ML estimates for possibly hypothetical materials (not first-principles results):

amorphous B<sub>0.38</sub>Al<sub>0.36</sub>Hf<sub>0.26</sub>O<sub>1.63</sub> by ML-r²SCAN+rVV10 (remark: a learned potential made the glass) -> energy of formation ΔE<sub>f</sub> -3.12 eV atom⁻¹